Machine-learning estimates, not calculations

We ran ML-predicted r2SCAN+rVV10 on TiRe(100) on a CuGaSe2(110) substrate (remark: this method failed a lab check: work of separation) and found that its ideal work of separation (W_sep) is 2.62 J/m^2.
We ran ML-predicted r2SCAN+rVV10 on BaWO4(101) on a PbZrO3(011) substrate and found that its ideal work of separation (W_sep) is 0.89 J/m^2.
We ran ML-predicted r2SCAN+rVV10 on X1 oxyorthosilicate-type La2SiO5(100) with a Cu(001) overlayer (remark: this method failed a lab check: a work of adhesion's change between two substrates) and found that its separation work is 1.09 J/m^2.
We ran ML-predicted r2SCAN+rVV10 on TaIr3(100) on a CuAu(001) substrate and found that its ideal work of separation (W_sep) is 4.83 J/m^2.
We ran ML-predicted r2SCAN+rVV10 on Pnma NiSi(001) on Pca21 ZrO2(100) (remark: this method failed a lab check: work of separation) and found that its ideal work of separation (W_sep) is 1.64 J/m^2.
When Ti3O(10-10) on a Ni3Si(110) substrate is calculated with ML-predicted r2SCAN+rVV10, the ideal work of separation (W_sep) is 4.66 J/m^2.
We ran ML-predicted r2SCAN+rVV10 on ThIr5(10-10) on a Bi2O2Se(112) substrate (remark: this method failed a lab check: work of separation) and found that its ideal work of separation (W_sep) is 2.45 J/m^2.
We ran ML-predicted r2SCAN+rVV10 on Al(110) on a trigonal SiO2(01-11) substrate (remark: this method failed a lab check: work of separation) and found that its ideal work of separation (W_sep) is 1.24 J/m^2.
We ran ML-predicted r2SCAN+rVV10 on P-3m1 TiTe2(0001) on P213 PtAl(111) and found that its ideal work of separation (W_sep) is 1.1 J/m^2.
We ran ML-predicted r2SCAN+rVV10 on Cu2SnTe3(010) on a RbDyO2(10-14) substrate (remark: this method failed a lab check: work of separation) and found that its ideal work of separation (W_sep) is 0.49 J/m^2.
We ran ML-predicted r2SCAN+rVV10 on rock salt-type KBr(001) with a Pb(001) overlayer (remark: this method failed a lab check: a work of adhesion's change between two substrates) and found that its separation work is 0.27 J/m^2.
When C49-type ZrSi2(001) with a Mo(110) overlayer is calculated with ML-predicted r2SCAN+rVV10 (remark: this method has passed no lab check, and failed one on pairs that react), the separation work is 4.02 J/m^2.
When Fm-3m LaSe(100) on Pnma Sr2Sn(001) is calculated with ML-predicted r2SCAN+rVV10 (remark: this method failed a lab check: work of separation), the ideal work of separation (W_sep) is 0.84 J/m^2.
We ran ML-predicted r2SCAN+rVV10 on I4/mmm SrGa4(101) on F-43m CuI(110) (remark: this method failed a lab check: work of separation) and found that its ideal work of separation (W_sep) is 1.1 J/m^2.
When Imm2 Cu2SnTe3(121) on I4/m Ti5Te4(100) is calculated with ML-predicted r2SCAN+rVV10, the ideal work of separation (W_sep) is 0.69 J/m^2.
When tetragonal GeO2(110) on a MgI2(0001) substrate is calculated with ML-predicted r2SCAN+rVV10, the ideal work of separation (W_sep) is 0.23 J/m^2.
When W5Si3-type Mo5Si3(101) with a CuPd(110) overlayer is calculated with ML-predicted r2SCAN+rVV10 (remark: this method has passed no lab check, and failed one on pairs that react), the separation work is 3.76 J/m^2.
When TaB2(10-11) on a Be(10-11) substrate is calculated with ML-predicted r2SCAN+rVV10, the ideal work of separation (W_sep) is 3.09 J/m^2.
When Nb3B4(101) on a PdCoO2(01-15) substrate is calculated with ML-predicted r2SCAN+rVV10, the ideal work of separation (W_sep) is 4.42 J/m^2.
When P63/mmc Ti2AlC(0001) on P4/nmm ZrS(001) is calculated with ML-predicted r2SCAN+rVV10, the ideal work of separation (W_sep) is 3.02 J/m^2.
We ran ML-predicted r2SCAN+rVV10 on PdGe(101) on a CuSe2(101) substrate and found that its ideal work of separation (W_sep) is 1.25 J/m^2.
We ran ML-predicted r2SCAN+rVV10 on I4/mmm ZrAl3(001) on P42/mnm CoF2(110) (remark: this method failed a lab check: work of separation) and found that its ideal work of separation (W_sep) is 1.37 J/m^2.
When CuAu(001) on a Pt2Si(101) substrate is calculated with ML-predicted r2SCAN+rVV10, the ideal work of separation (W_sep) is 3.17 J/m^2.
When ZrTe(10-10) on a VRh3(100) substrate is calculated with ML-predicted r2SCAN+rVV10, the ideal work of separation (W_sep) is 2.33 J/m^2.